# A fitted model's guesses for real and hypothetical materials (not simulated directly)

compound; symmetry; functional; K [GPa]
Sn3GaSr2; #8; ML-r2SCAN; 38
LaSr2SbO6; #14; ML-r2SCAN; 130
Na3Bi2H9; P63/mmc; ML-r²SCAN+U+rVV10; 18
Ir2MoGe3; #26; ML-r2SCAN; 192
IrCeSiO; #129; ML-r2SCAN; 103
PtPdS2; #97; ML-r2SCAN; 120
Mo2O3F; #63; ML-r²SCAN+U; 191
Rb2TiI6O18; #148; ML-r2SCAN; 27
Ca3SiIr3Pd3; #121; ML-r2SCAN; 122
PdCo6Ca12; #204; ML-r2SCAN; 31
Tl10NiRh8Au; Fmmm; ML-r2SCAN; 106
NbPbTe2; #194; ML-r2SCAN; 48